Estimated by a model fitted to DFT

the Nb (100)/MgTiO3 (01-12) interface was studied in ML-r²SCAN+rVV10 (remark: this method failed a lab check: work of separation), where its ideal work of separation equals 2.2 J m⁻².

the Ru2Si (010)/NiSi3P4 (102) interface was studied in ML-r²SCAN+rVV10 (remark: this method failed a lab check: work of separation), where its ideal work of separation equals 3 J m⁻².

Within ML-r²SCAN+rVV10, the interface between Re (0001) and fluorite-structured SrF2 (111) (remark: this method failed a lab check: a work of adhesion's change between two substrates) is found to have an ideal work of separation of 0.5 J m⁻².

the InP (111)B/KLaTe2 (0001) interface was studied in ML-r²SCAN+rVV10, where its ideal work of separation equals 0.4 J m⁻².

Within ML-r²SCAN+rVV10, the Ag (110)/CrB (010) interface is found to have an ideal work of separation of 2.8 J m⁻².

Within ML-r²SCAN+rVV10, the NbO (100)/LaSe (100) interface is found to have an ideal work of separation of 2.5 J m⁻².

the NbGe2 (0001)/FeNi3 (100) interface was studied in ML-r²SCAN+rVV10, where its ideal work of separation equals 4.5 J m⁻².

Within ML-r²SCAN+rVV10, the Ni2Si (101)/Nb2GaC (0001) interface is found to have an ideal work of separation of 5 J m⁻².